All values below are estimates from a machine-learned model of what the named method would give, not calculations or measurements. Some random noise has been added.

The table lists the ML-predicted r2SCAN minimum segregation energy (interface minus semiconductor interior, at the most favourable site) for an interface between amorphous Sc0.8Y0.2O1.5 and Si(001) containing the vanadium interstitial (remark: an idealized interface; a learned potential made the glass) as 0.01 eV.
The short answer is that the ML-predicted r2SCAN interfacial dopant segregation energy for the H interstitial at the boundary between Si(001) and a film of amorphous TiO2 (remark: an idealized interface; a learned potential made the glass) is -0.8 eV.
The ML-predicted r2SCAN result for the segregation energy per dopant atom of Si occupying one Ge site at the junction of Ti5Ge3 and Ge(001) (remark: an idealized interface) is about -0.1 eV.
Applied to N occupying one Si site where amorphous La2O3 meets Si(001) (remark: an idealized interface; a learned potential made the glass), ML-predicted r2SCAN gives the interfacial dopant segregation energy as -1.40 eV.
The value we adopt for the ML-predicted r2SCAN interface segregation energy (referenced to the dopant inside the semiconductor, negative if the best interface site attracts it) of a substitutional Be atom placed at the Rh2Si-on-SiGe(001) interface (remark: an idealized interface) is -1.1 eV.
For a system consisting of a single Sn atom replacing Si at the interface that SiGe(110) forms with Y3Si5 (remark: an idealized interface), the ML-predicted r2SCAN best-site segregation energy (interface minus semiconductor interior) is about -0.1 eV.
ML-predicted r2SCAN best-site segregation energy (interface minus semiconductor interior) for one P atom in place of a host Si atom sitting between the Nb3Rh film and the Si(001) surface (remark: an idealized interface): about -0.8 eV.
In the ML-predicted r2SCAN description of Hf at an interstitial site placed at the PtSn4-on-Si(110) interface (remark: an idealized interface), the segregation energy (energy change on moving the dopant from inside the semiconductor to its most stable interface site) is -1.6 eV.
What does ML-predicted r2SCAN give for the segregation energy per dopant atom of substitutional S on the Si site at the junction of Re (hcp) and Si(110) (remark: an idealized interface)? -2.9 eV.
Note on an extra F atom between lattice sites at the Hf3Si2/Si(001) interface (remark: an idealized interface): solute segregation energy (energy with the dopant at its preferred interface site less that with it in the semiconductor) with ML-predicted r2SCAN is -1.1 eV.
What does ML-predicted r2SCAN give for the segregation energy per atom (most stable interface position minus a position inside the semiconductor) of an interstitial Na atom where amorphous Ta0.7La0.3O2.2 meets Si(001) (remark: an idealized interface; a learned potential made the glass)? -3.23 eV.
Entry for the Sn_Si substitutional defect at the interface of amorphous Mg0.8Al0.2O1.1 on Si(001) (remark: an idealized interface; a learned potential made the glass): ML-predicted r2SCAN interface segregation energy = about -0.1 eV.
When one B atom in an interstitial position at the interface of amorphous Tb2O3 on Si(001) (remark: an idealized interface; a learned potential made the glass) is treated with ML-predicted r2SCAN, the bulk-to-interface segregation energy is -1.91 eV.
